compound	symmetry	theory	result
LaTm3S6	P2_1/m, No. 11	ML-r2SCAN meta-GGA	total infrared intensity 5018 km/mol
Rb2Sn(BrO3)6	R-3, No. 148	ML-r2SCAN meta-GGA	elastic constant (C33) 41 GPa
Ba18Si7Mo2O38	P2_1, No. 4	ML-r2SCAN+rVV10	volume 16.3 Å³/atom
NaGdTeS	R-3	ML-r2SCAN+rVV10	electron mass (in the ab plane) 0.97 m_e
Co4Mn9O26	P321, No. 150	ML-r2SCAN+U shifted to the HSE06 gap	Abbe number 8.0
ErRh3Au2	P6/mmm, No. 191	ML-r2SCAN meta-GGA	universal anisotropy index 0.226
RbBaSnNbO6	F-43m, No. 216	ML-HSE06 hybrid DFT	refractive index 2.09
K9Rb3Ce8Ti4Po6S18	Ibam, No. 72	ML-r2SCAN+rVV10	distance to the next valence band of its spin 0.000 eV